Formula  Space group  Case  Functional  Remark  Result
TiSi2(021) [Cmcm]/Lu2SiO5(20-1) interface  -  -  ML-r2SCAN+rVV10  this method failed a lab check  work of separation 1.1 J/m²
KTa2Ir2Si8N16(001) surface  Cmcm, no. 63  -  an ML model of the study of adsorption in HSE06+D4 (starting from r2SCAN's structures)  -  adsorption energy of H by HSE06+D4 -0.3 eV
In0.0625Al0.9375As0.8125P0.1875/Zn0.5625Mg0.4375Se on In0.75Al0.25As(001)  -  -  ML-HSE06 with spin–orbit coupling  this method failed a lab check  hole barrier from the first layer into the second 0.9 eV
ordered MgTe0.25Se0.5S0.25  I-42m, no. 121  -  ML-DFT-r2SCAN  -  electronic permittivity 4.4
SrMg3Ti4O12  P2_1/c, no. 14  temp. 300 K  ML-r2SCAN+U  -  isotopically pure lattice thermal conductivity 4 W/(m K)
a-Se82Sb18  -  -  ML-r2SCAN+D3  a learned potential made the glass  formation energy 0.0 eV/atom
KNi2(CO3)2F  P6_3/mmc, no. 194  -  ML-r2SCAN and r2SCAN+rVV10  -  electronic permittivity 2.9
LiCaYTm6S12  Pm  -  ML-DFT-r2SCAN  -  hole mass 0.9 m_e
HfGe2 in contact with In2AsP(110)  -  -  ML-r2SCAN with HSE06 band edges  this method failed a lab check  electron barrier -0.1 eV
MnGaPo2  P-3m1, no. 164  -  ML-DFT-r2SCAN  -  bulk modulus 24 GPa
TaCr2 in contact with GaAs(110)  -  -  ML-DFT-r2SCAN  -  interface energy 1.1 J/m²
Cs4CaMg3I4Br8  P-1  -  ML-r2SCAN+rVV10  -  hole mass 3 m_e
RhC3(10-10) surface  P6_3/mmc, no. 194  -  ML-DFT-r2SCAN  -  work function 5.0 eV
BaCd3F8  Pm-3m  -  ML-DFT-r2SCAN  -  hole mass 4 m_e
a-Si0.9Hf0.1O2 on an In2AsP substrate  -  -  ML-r2SCAN with hybrid band edges  a learned potential made the glass; this method failed a lab check  electron barrier 4.8 eV
TiN(100)/ML ZrS3  -  -  ML-r2SCAN+rVV10  -  unrelaxed work of separation 1.3 J/m²
monolayer ZrS2 on Y(0001)  -  -  ML-r2SCAN+rVV10 with HSE06 band edges  this method failed a lab check  electron barrier 0.4 eV
a-Nb2O5-Al2O3-Ta2O5 (molar ratio 54:31:15)  -  -  ML-DFT-r2SCAN  a learned potential made the glass  static dielectric constant 16
F in the Al matrix (T = 550 K)  -  -  ML-DFT-r2SCAN  -  free energy of segregation to grain boundaries -0.8 eV
C9H20Br5N  I-4, no. 82  -  ML-DFT-r2SCAN  -  electronic permittivity by r2SCAN 3.0
MgMoO4(110)/K3Sb(10-11) heterojunction  -  -  ML-r2SCAN+rVV10 with HSE06 band edges  -  valence offset (film less substrate) -4.4 eV
TlErCl6  C2/c, no. 15  -  ML-r2SCAN+rVV10  -  static dielectric constant 8
Na2Y2HfSe6  C2/m, no. 12  -  ML-r2SCAN+rVV10  -  formation energy -1.9 eV per atom
KAg5F6  C2/m, no. 12  -  ML-DFT-r2SCAN  -  electronic permittivity 3.6
CaLaBiO4  Pmc21  (120) surface, from the bulk band edges  ML-DFT-HSE06  -  ionization potential 4.8 eV
Ta2FeAl3(10-11) surface  P6_3/mmc, no. 194  -  ML-DFT-PBEsol  -  work function 4.3 eV
interface of In0.8125Ga0.1875As0.9375P0.0625 with In0.1875Al0.8125As0.5625Sb0.4375, strained to InAs (001)  -  -  ML-HSE06 with spin–orbit coupling  this method failed a lab check  hole barrier from the first layer into the second 0.0 eV
ordered CdTe0.75S0.25  P-43m, no. 215  -  ML-r2SCAN+rVV10  -  shear modulus 14 GPa
Sr7Hf(BO3)6(31-42) surface  R-3, no. 148  from the bulk band edges  ML-DFT-r2SCAN  -  ionization potential 5.9 eV
CaF2  P2_1/c, no. 14  neutral missing F atom (V_F), F-rich  ML-r2SCAN+U  -  formation energy 6.9 eV
double-layer HgBi2Se4  -  -  ML-r2SCAN+rVV10  this method failed a lab check  work of separation 0.37 J/m²
amorphous As4Sc4Se92  -  -  an ML model of a learned potential  -  density 4.1 g/cm³